Task: estimate the ML-r²SCAN+rVV10 result for ThRuP8 (#76) (remark: without LO-TO splitting).
Answer: top optical phonon 501 cm-1

Task: estimate the ML-r²SCAN+U result for FeSe3O9 (Cc) (remark: without LO-TO splitting).
Answer: top optical phonon 951 cm-1